Estimates, from a fitted model

# ML-estimated band gap [eV]
V0.2P1.8O5 (No. 194) | 3.2
RbK5(PS4)2 | 3.6
Si0.7Sn0.3Te | 0.9
Cu0.297Tl0.0736Ag0.6624In1.011Te1.956 (No. 122) | 0.9
GeCuSe2 | 1.3
Li0.09Si0.91S2 | 3.7
Cd0.2Eu0.8Ga2Te4 | 1.3
Bi3Cl0.6Br0.4O4 | 2.8
CuGeIrS4 | 1.1
Cd0.39Hg0.61Te | 0.33
SiBi4Te6 | 0.25
CsBiHf4S4N4 | 1.5
Mn3Fe0.1Cu1.9O8 | 1.1
Rb2CoSe8 | 1.4
Ga1.65Cu0.2Se2.8 | 1.9
LiCaF3 (No. 221) | 11.5